InGa14Bi intermetallic (#38), (100) face by ML-DFT (r2SCAN) -> γ_surf 0.36 J/m²
actinium scandium tungsten nitride AcSc15W16N48 (#146) by ML-r2SCANh -> formation enthalpy -1.09 eV per atom
In0.0625Ga0.9375As/Al0.1875Ga0.8125P on GaAs(001) by ML-HSE06 + spin-orbit coupling (remark: this method failed a lab check) -> conduction band step from In0.0625Ga0.9375As to Al0.1875Ga0.8125P 0.08 eV
c-BN(001)/PtZn interface by ML-DFT (r2SCAN) -> interface energy 4.80 J/m²